ML-r2SCAN+rVV10 gives the (110) surface plane of ThSeO4 (P-42_1m, #113) a surface energy of 0.76 J/m2.
ML-r²SCAN predicts that the (100) surface of Sr6Y4Ni2P5Pd3 (P2221) has a surface energy of 0.85 J/m2.
ML-r²SCAN predicts that the (010) surface plane of yttrium nickel arsenide (Y4Ni6As23) (C2/m, #12) has a surface energy of 0.80 J/m2.
ML-r2SCAN+rVV10 gives the (0001) surface plane of mercury indium telluride (Hg4In5Te) (R-3m, #166) a surface energy of 0.48 J/m2.
ML-r²SCAN gives the (110) surface plane of In3Ga3As2P4 (C2, #5) a surface energy of 0.76 J/m2.
ML-r²SCAN predicts that the (1-11) surface plane of copper zinc germanide (Cu7Zn4Ge) (P1, #1) has a surface energy of 1.16 J/m2.
ML-r²SCAN gives the (401) surface plane of Pd-Pt-Ga compound PdPt2Ga2 (C2/m, #12) a surface energy of 1.28 J/m2.
ML-PBEsol gives the (11-22) surface plane of Y-Mg-Ga compound YMg2Ga6 (P6/mmm, #191) a surface energy of 0.77 J/m2.